Machine-learning estimates, not calculations

Calculations on Pd3Te2(010) [Cmcm] with a Co2FeAl(110) [Fm-3m] overlayer with ML-predicted r2SCAN+rVV10 yield a work of separation of 2.6 J/m².
Calculations on P63/m Nb3Se4(11-20) on Fm-3m Ni(110) with ML-predicted r2SCAN+rVV10 yield a work of separation of 1.8 J/m².
Calculations on a film of Cd(0001) on BN(110) (zinc blende type) with ML-predicted r2SCAN+rVV10 (remark: this method failed its lab check) yield a work of separation of 0.6 J/m².
With ML-predicted r2SCAN+rVV10, we obtain for BiCuS2(001) [Pnma] with a PdHg(110) [P4/mmm] overlayer (remark: this method failed a lab check: work of separation) a work of separation of 0.9 J/m².
With ML-predicted r2SCAN+rVV10, we obtain for MgH2(100) [P42/mnm] with a Co2FeAl(100) [Fm-3m] overlayer (remark: this method failed a lab check: work of separation) a work of separation of 2.1 J/m².
Calculations on Na(110) on N-ended Ta2N(−12−11) (ε-Fe2N structure) with ML-predicted r2SCAN+rVV10 (remark: this method has passed no lab check, and failed one on pairs that react) yield a work of separation of 1.1 J/m².
With ML-predicted r2SCAN+rVV10, we obtain for Ir(001) on ZnGa2O4(001) (spinel structure) (remark: this method failed a lab check: a work of adhesion's change between two substrates) a work of separation of 1.6 J/m².
Calculations on Ti2C(100) [Fd-3m] with a ThRh3(100) [Pm-3m] overlayer with ML-predicted r2SCAN+rVV10 yield a work of separation of 4.5 J/m².
Calculations on La2O2S(0001) [P-3m1] with an Ac2O3(0001) [P-3m1] overlayer with ML-predicted r2SCAN+rVV10 yield a work of separation of 2 J/m².
Calculations on BaMg2As2(0001) [P-3m1] with a Ti6Ge5(011) [Ibam] overlayer with ML-predicted r2SCAN+rVV10 (remark: this method failed a lab check: work of separation) yield a work of separation of 1.4 J/m².
With ML-predicted r2SCAN+rVV10, we obtain for Nb2O5(100) [C2/c] with a Nb5Te4(110) [I4/m] overlayer (remark: this method failed a lab check: work of separation) a work of separation of 0.7 J/m².
Calculations on NdSe(100) [Fm-3m] with a Pt2Ge3(100) [Pnma] overlayer with ML-predicted r2SCAN+rVV10 yield a work of separation of 1.8 J/m².
Calculations on OsAl2(001) [I4/mmm] with a NbN(100) [Fm-3m] overlayer with ML-predicted r2SCAN+rVV10 (remark: this method failed a lab check: work of separation) yield a work of separation of 3.8 J/m².
With ML-predicted r2SCAN+rVV10, we obtain for Cmcm ZrSi2(010) on R32 Ni3S2(10-11) a work of separation of 2.8 J/m².
Calculations on Ta2Se(001) [P4/nmm] with a Nb2B3(010) [Cmcm] overlayer with ML-predicted r2SCAN+rVV10 yield a work of separation of 1.8 J/m².
With ML-predicted r2SCAN+rVV10, we obtain for NbIr3(100) [Pm-3m] with a PrH2(111) [Fm-3m] overlayer a work of separation of 3.6 J/m².